Surrogate-model predictions

formula & symmetry & case & theory & result \\
\hline
InP & - & interstitial Ge atom carrying total charge 0, zinc-blende & estimated r2SCAN & migration energy 0.83 eV \\
TaN & P-6m2 & W migration by the vacancy mechanism, WC-type, on N's site, paired with a vacancy of N & ML-estimated r2SCAN & rate-limiting migration barrier 4.64 eV \\
YF3 & Pnma & vacancy-mediated As_F (V_F partner) with charge -1, orthorhombic & estimated r2SCAN & activation energy for migration 1.54 eV \\
Al2O3 & R-3c & interstitially diffusing Ba in charge state +2, corundum & ML-predicted r2SCAN & migration barrier 3.37 eV \\
monoclinic ZrO2 & - & interstitially diffusing Co [+3] & estimated r2SCAN & diffusion barrier 3.41 eV \\
zinc-blende BAs & - & diffusing Ta interstitials with charge +2 & estimated r2SCAN & migration barrier 2.79 eV \\
SnO2 & P42/mnm & interstitial K diffusion, rutile, charge +1 & ML-HSE06 & migration energy 0.42 eV \\
GeO2 & P3121 & migration of interstitial S, α-quartz, charge -2 & ML-estimated HSE06 & kinetic barrier to long-range diffusion 0.46 eV \\
zinc-blende ZnTe & - & diffusing Mo interstitials [0] & ML-estimated HSE06 & migration enthalpy 0.98 eV \\
HfO2 & Pca21 & interstitial Cu diffusion, polar orthorhombic, charge 0 & surrogate r2SCAN & rate-limiting migration barrier 1.17 eV \\
In2O3 & - & Mo on interstitial sites with charge +4, bixbyite & surrogate HSE06 & activation energy for migration 1.66 eV \\
Si & Fd-3m & Bi migration by the vacancy mechanism, diamond-cubic, on Si's site, paired with a vacancy of Si, charge 0 & estimated r2SCAN & migration barrier 1.96 eV \\